Surrogate-model predictions

With ML-r2SCAN+rVV10, we obtain for Ti2GaN(0001) with a LuMg(100) overlayer a work of separation of 3.03 J/m².